Machine-learning estimates for possibly hypothetical materials

## 1L PtS$_2$/Au(100)
ML-r2SCAN+rVV10 with HSE06 band edges results
remark: this method failed a lab check
electron barrier: 0.91 eV

## 1L MoSSe (Se side down)/Sn(100)
ML-r2SCAN+rVV10 with HSE06 band edges results
remark: this method failed a lab check
electron barrier: 0.84 eV

## 1L WSe$_2$/TaN(110)
ML-r2SCAN+rVV10 with HSE06 band edges results
remark: this method failed a lab check
electron barrier: 0.54 eV

## 1L h-BN/TiN(100)
ML-r2SCAN+rVV10 with HSE06 band edges results
remark: this method failed a lab check
electron barrier: 1.30 eV

## 1L WSe$_2$/AuAl$_2$(111)
ML-r2SCAN+rVV10 with HSE06 band edges results
remark: this method failed a lab check
electron barrier: 0.73 eV

## monolayer PbI2 on NbC(100)
ML-r2SCAN+rVV10 with HSE06 band edges results
remark: this method failed a lab check
electron barrier: -0.47 eV

## 1L BiOBr/Pt(110)
ML-r2SCAN+rVV10 with HSE06 band edges results
remark: this method failed a lab check
electron barrier: -0.24 eV

## 1L ZrSe$_2$/NbC(100)
ML-r2SCAN+rVV10 with HSE06 band edges results
remark: this method failed a lab check
electron barrier: 0.23 eV

## 1L ZrS$_2$/ZrN(100)
ML-r2SCAN+rVV10 with HSE06 band edges results
remark: this method failed a lab check
electron barrier: 0.29 eV

## 1L BiOBr/Nb(100)
ML-r2SCAN+rVV10 with HSE06 band edges results
remark: this method failed a lab check
electron barrier: -0.75 eV

## 1L GeSe/graphite
ML-r2SCAN+rVV10 with HSE06 band edges results
remark: this method failed a lab check
electron barrier: 1.40 eV

## 1L PtSe$_2$/In(001)
ML-r2SCAN+rVV10 with HSE06 band edges results
remark: this method failed a lab check
electron barrier: 0.69 eV

## monolayer ZrS2 on Ir(111)
ML-r2SCAN+rVV10 with HSE06 band edges results
remark: this method failed a lab check
electron barrier: 0.67 eV

## monolayer HfS2 on Sn(100)
ML-r2SCAN+rVV10 with HSE06 band edges results
remark: this method failed a lab check
electron barrier: 0.28 eV

## 1L Bi$_2$Te$_3$/Cd(0001)
ML-r2SCAN+rVV10 with HSE06 band edges results
remark: this method failed a lab check
electron barrier: -0.80 eV

## 1L WSSe (S side down)/Td-WTe$_2$
ML-r2SCAN+rVV10 with HSE06 band edges results
remark: this method failed a lab check
electron barrier: 0.59 eV

## monolayer BiOI on Cr(100)
ML-r2SCAN+rVV10 with HSE06 band edges results
remark: this method failed a lab check
electron barrier: -0.69 eV

## 1L HfSe$_2$/In(101)
ML-r2SCAN+rVV10 with HSE06 band edges results
remark: this method failed a lab check
electron barrier: 0.18 eV

## 1L MoSi$_2$N$_4$/Sb(0001)
ML-r2SCAN+rVV10 with HSE06 band edges results
remark: this method failed a lab check
electron barrier: 0.59 eV

## 1L PbI$_2$/Ta(111)
ML-r2SCAN+rVV10 with HSE06 band edges results
remark: this method failed a lab check
electron barrier: -0.10 eV

## 1L HfSe$_2$/Sc(0001)
ML-r2SCAN+rVV10 with HSE06 band edges results
remark: this method failed a lab check
electron barrier: 0.16 eV

## 1L MoSi$_2$N$_4$/Td-MoTe$_2$
ML-r2SCAN+rVV10 with HSE06 band edges results
remark: this method failed a lab check
electron barrier: 1.03 eV

## monolayer ZrS3 on AuIn2(111)
ML-r2SCAN+rVV10 with HSE06 band edges results
remark: this method failed a lab check
electron barrier: 0.10 eV

## monolayer HfS2 on ZrSiSe
ML-r2SCAN+rVV10 with HSE06 band edges results
remark: this method failed a lab check
electron barrier: 0.29 eV